Within ML-r²SCAN, Co5SnGe2Pt4Rh2 (space group No. 4) is found to have a reflectance at 633 nm of 58.8 %.

Within ML-r²SCAN, Sr4PtAg2 (space group No. 12) is found to have a reflectance at 633 nm of 59.2 %.

Pt2AlGe (space group No. 59) was studied in ML-r²SCAN, where its reflectance at 633 nm equals 58.1 %.

Within ML-r²SCAN, Ac9Al8In6Sb7N4 (space group No. 63) is found to have a reflectance at 633 nm of 48.0 %.

La3Ir2Pt2Sn4 (space group Immm) was studied in ML-r²SCAN, where its reflectance at 633 nm equals 45.3 %.

Within ML-r²SCAN, HfPdSc2 (space group No. 63) is found to have a reflectance at 633 nm of 55.5 %.

Within ML-r²SCAN, InP4Pd4Rh (space group No. 164) is found to have a reflectance at 633 nm of 54.9 %.

Ca2CuSb12Pd7Ru4 (space group No. 187) was studied in ML-r2SCAN+rVV10, where its reflectance at 633 nm equals 52.4 %.

MnPd2S4 (space group No. 227) was studied in ML-r²SCAN, where its reflectance at 633 nm equals 44.7 %.

Al9SnSb2Pd24Pt12 (space group No. 123) was studied in ML-r²SCAN, where its reflectance at 633 nm equals 62.4 %.

HfCrNi4 (space group No. 216) was studied in ML-r²SCAN, where its reflectance at 633 nm equals 65.5 %.

Hf3Al12Ga5Fe7 (space group No. 63) was studied in ML-r²SCAN, where its reflectance at 633 nm equals 53.6 %.

Within ML-r2SCAN+rVV10, RuSn6Bi2 (space group No. 69) is found to have a reflectance at 633 nm of 65.1 %.

BaPtPb (space group No. 12) was studied in ML-r²SCAN, where its reflectance at 633 nm equals 48.2 %.

Zr6As3Se2O (space group No. 12) was studied in ML-r2SCAN+rVV10, where its reflectance at 633 nm equals 53.9 %.

La5AgPdRu2Pt9 (space group No. 123) was studied in ML-r²SCAN, where its reflectance at 633 nm equals 55.1 %.